Surrogate-model predictions

ML-r2SCAN+rVV10 run on cubic MgSe2(100) grown on cubic NaCl(100) finished: separation work = 0.2 J/m2
ML-r2SCAN+rVV10 run on Pnma YCuS2(100) on P4/nmm LaCuOS(001) finished: separation work = 0.96 J/m2
ML-r2SCAN+rVV10 run on cubic HfN(100) grown on tetragonal KAlF4(001) (remark: this method failed a lab check: work of separation) finished: separation work = 0.23 J/m2
ML-r2SCAN+rVV10 run on orthorhombic ScSi(001) grown on cubic Ca(111) finished: separation work = 1.59 J/m2
ML-r2SCAN+rVV10 run on Fd-3m LaRh2(110) on Pna21 ZnGeN2(010) (remark: this method failed a lab check: work of separation) finished: separation work = 2.49 J/m2
ML-r2SCAN+rVV10 run on hexagonal LaZn5(11-21) grown on 4H SiC(10-10) (remark: this method failed a lab check: work of separation) finished: separation work = 2.67 J/m2
ML-r2SCAN+rVV10 run on rhombohedral SmSI(0001) grown on rhombohedral RbYS2(10-11) finished: separation work = 0.21 J/m2
ML-r2SCAN+rVV10 run on monoclinic Ta2Te3(20-1) grown on cubic BeS(100) (remark: this method failed a lab check: work of separation) finished: separation work = 0.33 J/m2
ML-r2SCAN+rVV10 run on P4/nmm SrTiN2(001) on Immm Li2PdO2(001) finished: separation work = 1.42 J/m2
ML-r2SCAN+rVV10 run on orthorhombic Ru5Si3(100) grown on cubic NiAl(110) finished: separation work = 3.81 J/m2
ML-r2SCAN+rVV10 run on cubic Co2FeAl(111) grown on cubic Al(110) finished: separation work = 4.41 J/m2
ML-r2SCAN+rVV10 run on cubic Co(110) grown on SiO2(100) (P4_12_12) (remark: this method failed a lab check: work of separation) finished: separation work = 2.52 J/m2
ML-r2SCAN+rVV10 run on cubic NiMnSb(110) grown on hexagonal MgB2(10-10) finished: separation work = 2.9 J/m2
ML-r2SCAN+rVV10 run on Fm-3m NaCl(110) on F-43m NdPdBi(110) finished: separation work = 0.56 J/m2
ML-r2SCAN+rVV10 run on hexagonal C(0001) grown on hexagonal Pd2Si(10-10) finished: separation work = 0.49 J/m2
ML-r2SCAN+rVV10 run on Pm-3m Sr3SnO(100) on Pnma Cd2GeAs4(001) (remark: this method failed a lab check: work of separation) finished: separation work = 1.16 J/m2
ML-r2SCAN+rVV10 run on Fm-3m Pd(100) on Fm-3m Rh(110) finished: separation work = 3.82 J/m2
ML-r2SCAN+rVV10 run on Cmcm NiB(010) on I41/amd YSi2(001) finished: separation work = 2.51 J/m2
ML-r2SCAN+rVV10 run on hexagonal TaS2(0001) grown on hexagonal ZrTe(11-20) finished: separation work = 1.26 J/m2
ML-r2SCAN+rVV10 run on orthorhombic SrRuO3(100) grown on cubic Co2MnSi(110) finished: separation work = 2.55 J/m2
ML-r2SCAN+rVV10 run on Fm-3m KBr(110) on F-43m AlAs(110) finished: separation work = 0.31 J/m2
ML-r2SCAN+rVV10 run on orthorhombic GeSe(100) grown on trigonal Nd2O3(01-11) finished: separation work = 0.65 J/m2
ML-r2SCAN+rVV10 run on hexagonal MnSb(10-10) grown on trigonal Ba3MgNb2O9(11-20) (remark: this method failed a lab check: work of separation) finished: separation work = 0.86 J/m2
ML-r2SCAN+rVV10 run on hexagonal Ru(10-10) grown on cubic Ir(110) finished: separation work = 5.43 J/m2